Estimates, from a fitted model

For each compound: ML-estimated Poisson's ratio σ; ML-estimated Debye temperature θ_D [kelvin]
B2O6RbTa, 0.26 360
FeGd, 0.28 240
Ti3Ni4Ge4, 0.28 440
Eu2Hf2O7, 0.27 440
CsLiO, 0.30 200
Ge2Re, 0.23 420
Ba2LiSi2Co, 0.25 230
cubic V0.96Ni0.04Ir3 [Pm-3m], 0.23 420
H0.2Ti0.8N0.93, 0.22 840
F6GaNa3, 0.26 410
Ti3Al1.1C0.36Si1.44, 0.21 600
Yb0.99Eu0.01Sn, 0.25 200
Br13RbTc3, 0.27 130
Hf2S2Y3Zr3, 0.28 260
Ti3BCN, 0.20 850
Ge66Tb, 0.23 330
Fe4W, 0.27 400
LaPr2NbO7, 0.27 410
Ti2.85Ni0.15Al1.1C1.8, 0.19 730
CrNbZr, 0.37 300
B2CdO2, 0.28 350
Ni4Ge4.51Sb7.49, 0.27 280
SmSb2BrO4 [P4/mmm], 0.28 310
F2, 0.27 160